Values estimated by a neural network for possibly hypothetical materials:

[ML-r²SCAN+rVV10] amorphous Al73Bi27 oxide (remark: a learned potential made the glass): density = 5.17 g/cm³